crystal & method & remark & separation work [J m⁻²] \\
\hline
sodium magnesium fluoride (101)/barium antimonate (10-12) junction & ML-r2SCAN+rVV10 & this method failed a lab check & 1.06 \\